Crystal  Symmetry  Theory  Saturation magnetic polarisation Js [T]
Ba₂CuSb₃  No. 25  ML-r²SCAN  0.021
SrGdTl₂  No. 123  ML-r²SCAN  0.001
Ca2CoPIr4Pt4  R3m  ML-r²SCAN  0.010
FrLaMn₃S₃O₁₄  No. 2  ML-r2SCAN+U  0.006
barium manganate(VI)  No. 19  ML-r2SCAN+U  0.134
Co2NiB  Pnma  ML-r²SCAN  1.018
MnAs₃Sn₂(PO₄)₆  No. 1  ML-r2SCAN+U  0.091
Mg₂CoN₃  No. 36  ML-r²SCAN  0.005